Estimated by a model fitted to DFT

According to surrogate HSE, the Cl(O)–As(O) complex in sinoite (Si2N2O) (remark: shallow levels aren't counted) has an ε(-2/0) − Ev of 4.93 eV.

At the ML-HSE level, Al on Zn's site next to interstitial Li in wurtzite ZnO in P63mc shows a pairing energy (> 0 is attractive) for Fermi level at the valence band maximum of -0.59 eV.

At the surrogate HSE level, Pt interstitial migration in zinc-blende ZnS (neutral charge state) shows a migration barrier of 0.8 eV.

At the estimated HSE level, the F(i)–C(O) complex in hexagonal La2O3 shows a pairing energy (> 0 is attractive) for C(O)^+4 + F(i)^-1 -> (C(O)-F(i))^+3 of 1.69 eV.

At the ML-HSE level, the Sc(Ce)–Ga(Ce) complex in cubic CeO2 (remark: shallow levels aren't counted) shows an ε(-2/0) − Ev of 1.13 eV.

At the surrogate HSE level, Be on Si's site next to interstitial vanadium (V, which isn't a vacancy) in β-Si3N4 in P63/m (remark: shallow levels aren't counted) shows an Ec − ε(-1/0) of 2.18 eV.

According to surrogate HSE, the H(i)–Mo(Sc) complex in cubic Sc2O3 (remark: shallow levels aren't counted) has an ε(0/+2) − Ev of 3.34 eV.

At the ML-HSE level, interstitial C next to interstitial Ni in monoclinic HfO2 in P21/c shows a pairing energy (> 0 is attractive) for neutral pair from neutral constituents of 1.16 eV.

According to ML-r²SCAN, Ti interstitial migration in GaSb (1+ charge state) has a migration barrier of 1.32 eV.

At the ML-predicted r²SCAN level, C migration by the vacancy mechanism in GaP in F-43m (zinc-blende, on P's site, paired with a vacancy of P, charge +2) shows a migration barrier of 2.37 eV.

According to ML-HSE, the In(Hf)–Be(Hf) complex in zircon-type HfSiO4 (remark: shallow levels aren't counted) has an ε(0/+1) − Ev of 0.48 eV.

At the ML-predicted HSE level, Fe on Ga's site next to Re on Ga's site in wurtzite GaN in P63mc shows a pairing energy (> 0 is attractive) for Fe(Ga)^0 + Re(Ga)^+1 -> (Fe(Ga)-Re(Ga))^+1 of 0.37 eV.

According to estimated HSE, As on N's site next to Fe on Al's site in wurtzite AlN in P63mc has a pairing energy (> 0 is attractive) for As(N)^+2 + Fe(Al)^0 -> (As(N)-Fe(Al))^+2 of 1.22 eV.

At the ML-estimated HSE level, the F(i)–Ga(C) complex in diamond (C) shows a pairing energy (> 0 is attractive) for Ga(C)^-1 + F(i)^-1 -> (Ga(C)-F(i))^-2 of -1.14 eV.

At the estimated HSE level, Al on In's site next to Cd on In's site in bixbyite In2O3 in Ia-3 (remark: shallow levels aren't counted) shows an ε(-1/0) − Ev of 0.99 eV.

At the surrogate HSE level, the Si(B)–Cd(B) complex in hexagonal BN (remark: shallow levels aren't counted) shows an Ec − ε(-1/0) of 1.35 eV.

At the ML-predicted HSE level, a vacancy of O next to interstitial F in alpha-quartz SiO2 in P3221 shows a pairing energy (> 0 is attractive) for V(O)^+2 + F(i)^-1 -> (V(O)-F(i))^+1 of 4.79 eV.

According to surrogate HSE, the W(Zr)–Si(Zr) complex in m-ZrO2 has a pairing energy (> 0 is attractive) for Si(Zr)^-2 + W(Zr)^-1 -> (Si(Zr)-W(Zr))^-3 of -0.26 eV.

According to ML-predicted HSE, the In(Al)–C(O) complex in α-Al2O3 has a pairing energy (> 0 is attractive) for C(O)^+4 + In(Al)^0 -> (C(O)-In(Al))^+4 of 0.51 eV.

At the estimated HSE level, the In(C)–Ge(C) complex in 4H-SiC (remark: shallow levels aren't counted) shows an Ec − ε(+1/+2) of 2.75 eV.

According to estimated HSE, the Cr(i)–Be(Ti) complex in anatase TiO2 in #141 has a pairing energy (> 0 is attractive) for Be(Ti)^-2 + Cr(i)^+2 -> (Be(Ti)-Cr(i))^0 of 1.38 eV.

At the ML-estimated HSE level, Sb on Ge's site next to interstitial Li in diamond-cubic Ge in Fd-3m (remark: shallow levels aren't counted) shows an ε(0/+2) − Ev of 0.64 eV.

According to ML-estimated r²SCAN, Pd interstitial migration in rutile GeO2 (1+ charge state) has a migration barrier of 0.44 eV.

At the ML-estimated HSE level, the Sc(In)–Mn(In) complex in ZnGaInO4 in #10 (ordered arrangement of the alloy atoms) shows a pairing energy (> 0 is attractive) for Mn(In)^+1 + Sc(In)^0 -> (Mn(In)-Sc(In))^+1 of 0.09 eV.